Estimated by a model fitted to DFT

tetragonal V3S(110)/orthorhombic ThSe2(100) interface by ML-r²SCAN+rVV10 (remark: this method failed a lab check: work of separation) -> interfacial work of separation 1.27 J/m²
Fm-3m ScS(100) on Pca21 HfO2(100) by ML-r²SCAN+rVV10 (remark: this method failed a lab check: work of separation) -> interfacial work of separation 1.73 J/m²
hexagonal CuScO2(10-10)/cubic BP(110) interface by ML-r²SCAN+rVV10 -> interfacial work of separation 1.14 J/m²
tetragonal Cu2CdGeTe4(001)/tetragonal Cu2CdSiTe4(001) interface by ML-r²SCAN+rVV10 -> interfacial work of separation 0.57 J/m²
cubic Ta3Al2C(100)/cubic Co(100) interface by ML-r²SCAN+rVV10 -> interfacial work of separation 4.49 J/m²
Pd(001) bonded to TaB(101) by ML-r²SCAN+rVV10 (remark: this method has passed no lab check, and failed one on pairs that react) -> interfacial work of separation 4.22 J/m²
P4/mmm Ba2Nb5O9(001) on P63/mmc TiSe(10-10) by ML-r²SCAN+rVV10 -> interfacial work of separation 0.75 J/m²
tetragonal TaTe4(100)/tetragonal BaS3(100) interface by ML-r²SCAN+rVV10 (remark: this method failed a lab check: work of separation) -> interfacial work of separation 0.33 J/m²